Approximate values from a learned model for possibly hypothetical materials (not simulated directly):

[ML-DFT-r2SCAN] Hf9CN9 (space group P4/mmm): shear modulus = 189 GPa
[ML-DFT-r2SCAN] triclinic HfMoMg (space group P1): shear modulus = 47.3 GPa